Surrogate-model predictions

wurtzite GaN (P63mc), Hf on Ga's site next to Ti on Ga's site
functional: ML-DFT-HSE06
pair binding energy for (Hf_Ga–Ti_Ga)• from Hf_Ga• + Ti_Ga× (isolated defects minus complex): 0.18 eV

zircon-type hafnium silicate, carbon dopant on a hafnium site next to a titanium dopant on a hafnium site
functional: ML-estimated DFT-HSE06
remark: shallow levels aren't counted
E(2-/3-) - E_VBM: 5.03 eV